Machine-learning estimates, not calculations

At the surrogate HSE06 level, one Y atom in place of a host Al atom and one Lu atom in place of a host Al atom on neighbouring sites in corundum (Al2O3) shows a fixed-charge binding energy (q = -2) of 0.4 eV.